{"formula": "CuInZrSe3", "sg": "P21/m", "xc": "ML-r2SCAN+rVV10", "elastic modulus c12 [GPa]": 20}
{"formula": "BaMnSiO4", "sg": "P63, hexagonal", "xc": "ML-r2SCAN+U", "elastic modulus c12 [GPa]": 59}
{"formula": "Sr2PdTiO6", "sg": "Pccm", "xc": "ML-DFT (r2SCAN)", "elastic modulus c12 [GPa]": 106}
{"formula": "Eu-Ga compound EuGa2", "sg": "Fd-3m, cubic", "xc": "ML-DFT (r2SCAN)", "elastic modulus c12 [GPa]": 32}